Estimates, from a fitted model

# ML-estimated S-wave velocity [km/s]; ML-estimated volume modulus [GPa]
SrFe2As1.5P0.5: 2.6 69
V3NiSe6: 2.4 75
monoclinic CoTbO2 [Cc]: 2.8 131
tetragonal MgBaGe2As4 [I-4]: 2.3 49.1
Ga3SbO7: 3.6 179
hexagonal MgEu2Sb2 [P63/mmc]: 2.1 39.7
Cr2SiS: 4.0 125
TlSmSe2: 1.8 40.0